# Estimates from a network trained on simulations (not calculations)

crystal & space group & case & method & remark & ionization potential [eV] \\
\hline
Be5O4(O2) & C2/m & (30-1) surface & ML-r2SCAN & - & 7.00 \\
Rb$_{2}$ICl$_{5}$ & P2$_{1}$/m & (023) slab & ML-r2SCAN & - & 6.44 \\
Tm$_{2}$GeTe$_{4}$ & P2 & (010) slab & ML-r²SCAN+rVV10 & 4f levels left out & 5.13 \\
Li$_{3}$SiS$_{4}$ & P3 & (0001) slab & ML-r²SCAN+rVV10 & - & 5.36 \\
Ge$_{2}$SiAs$_{3}$ & C2/m & (20$\bar{1}$) slab & ML-r²SCAN+D4 & - & 5.28 \\
Ba$_{2}$VN$_{3}$ & C2/c & (010) slab & ML-r2SCAN & - & 2.03 \\
BeHf$_{2}$O$_{5}$ & Cmcm & (001) slab & ML-r2SCAN & - & 6.50 \\
Ba2AgReO6 & I4/m & (001) surface & ML-r2SCAN & - & 3.72 \\
Y$_{3}$AgSiSe$_{7}$ & P6$_{3}$ & (10$\bar{1}$0) slab & ML-r2SCAN & - & 5.69 \\
Cs$_{2}$TiO$_{2}$S & Cmcm & (131) slab & ML-r2SCAN & - & 3.88 \\
EuAsO$_{2}$Br & I$\bar{4}$ & (114) slab & ML-r2SCAN & - & 3.04 \\
anti-bixbyite Be$_{3}$P$_{2}$ & - & (210) slab & ML-r²SCAN+rVV10 & - & 5.05 \\
Ra$_{2}$InTaO$_{6}$ & P2$_{1}$/c & (10$\bar{1}$) slab & ML-r2SCAN & - & 5.09 \\
K$_{2}$LiVSe$_{4}$ & Fddd & (001) slab & ML-r2SCAN & - & 4.95 \\
Ag$_{2}$ScSbO$_{5}$ & P2$_{1}$/c & (11$\bar{1}$) slab & ML-r2SCAN & - & 5.64 \\
ScOBr & R$\bar{3}$m & (0001) slab & ML-r²SCAN+rVV10 & - & 7.25 \\
Ba$_{3}$CaSc$_{8}$Mn$_{4}$S$_{20}$ & Pmm2 & (010) slab & ML-r²SCAN+rVV10 & - & 5.10 \\
Al$_{4}$GeS$_{4}$ & F$\bar{4}$3m & (100) slab & ML-r2SCAN & - & 5.64 \\
AlSiS & R$\bar{3}$m & (0001) slab & ML-r2SCAN & - & 4.80 \\
Mg$_{5}$Be$_{7}$As$_{8}$ & P3m1 & (0001) slab & ML-r²SCAN+rVV10 & - & 4.37 \\
C$_{7}$H$_{11}$NO$_{5}$ & P$\bar{1}$ & (011) slab & ML-r²SCAN+rVV10 & - & 6.06 \\
KBe$_{4}$P$_{3}$ & P4/mmm & (001) slab & ML-r²SCAN+rVV10 & - & 1.36 \\
Cu$_{2}$BeSiO$_{4}$ & Pc & (10$\bar{2}$) slab & ML-r2SCAN & - & 4.61 \\
LiCuMgSe2 & P3m1 & (01-11) surface & ML-r2SCAN & - & 4.22 \\
BiGdTeO6 & Pnma & (112) surface & ML-r²SCAN+rVV10 & - & 6.45 \\
Na$_{2}$Si$_{2}$O$_{5}$ & P2$_{1}$ & (10$\bar{2}$) slab & ML-r²SCAN+U & - & 5.78 \\
HgAl$_{2}$SnP$_{4}$ & I$\bar{4}$2m & (102) slab & ML-r2SCAN & - & 5.61 \\
CdBe4Te5 & I-4 & (103) surface & ML-r2SCAN & - & 5.58 \\
C$_{2}$H$_{6}$Te$_{2}$ & C2/c & (110) slab & ML-r²SCAN+rVV10 & - & 4.83 \\
RbNaPt$_{3}$Se$_{4}$ & P6/mmm & (0001) slab & ML-r²SCAN+rVV10 & - & 3.48 \\
InGa$_{3}$O$_{6}$ & P$\bar{1}$ & (010) slab & ML-r2SCAN & - & 6.97 \\
CaO & Fm$\bar{3}$m & (411) slab & ML-r²SCAN+rVV10 & - & 4.11 \\